Learned estimates of DFT results for known or invented materials

RbMn₂I₃ (Cmcm) | ML-r2SCAN+rVV10 | mean sound speed 1.4 km/s
MnV3Ga (P21/m) | ML-r2SCAN | mean sound speed 3.7 km/s
Ca₂Al₂Ga₃ (C2/m) | ML-r2SCAN | mean sound speed 3.4 km/s
ZrMnCo₂Ge₂Al₂ (P-4m2) | ML-r2SCAN | mean sound speed 3.8 km/s
Mn₆Ni₁₄IrPt₉ (P4/mmm) | ML-r2SCAN | mean sound speed 3.0 km/s
ScRhIrAl (P4/mmm) | ML-r2SCAN | mean sound speed 3.5 km/s
Cr₂MnCaP (Pmm2) | ML-r2SCAN | mean sound speed 3.5 km/s
La2NiIrP2 (P21/c) | ML-r2SCAN | mean sound speed 2.7 km/s